Within ML-DFT-r2SCAN, the Ba₃N₂Sn (101̄0) surface (No. 194) is found to have an E_vac − E_F of 2.26 eV.